Task: estimate the ML-r2SCAN+rVV10 result for trigonal Ca(SCN)₂·4H₂O (space group P3₂21).
Answer: shear modulus of elasticity 9.8 GPa

Task: estimate the ML-GGA-PBEsol result for triclinic In₃GeAs₃O₁₄ (space group P1̄).
Answer: shear modulus of elasticity 54 GPa

Task: estimate the ML-r2SCAN+rVV10 result for trigonal BiMgCaI (space group P3m1).
Answer: shear modulus of elasticity 12.9 GPa

Q: What does ML-r2SCAN+rVV10 give for trigonal Cr₂GeTe₆ (space group P3̄1m)?
A: The shear modulus of elasticity is 14.6 GPa.

Q: What does ML-r2SCAN+U+rVV10 give for Zn2Mn3O8 (space group P4332)?
A: The shear modulus of elasticity is 65 GPa.

Task: estimate the ML-r²SCAN result for Er4OsI4 (space group C2/c).
Answer: shear modulus of elasticity 18.7 GPa

Q: What does ML-r2SCAN+rVV10 give for monoclinic Ca₂InSbBi (space group P2₁/m)?
A: The shear modulus of elasticity is 18.0 GPa.

Task: estimate the ML-r2SCAN+U result for tetragonal SnCrTi₃S₄O₅ (space group I4₁md).
Answer: shear modulus of elasticity 47.8 GPa